These calculated values have been blurred a little, so none is exact

| compound | symmetry | case | functional | transition level ε(2+/+) measured from the VBM [eV] |
|---|---|---|---|---|
| monoclinic hafnium(IV) oxide | #14 | Mg_{Hf}-Cu_{i} | approximate hybrid DFT (HSE06) | -0.24 |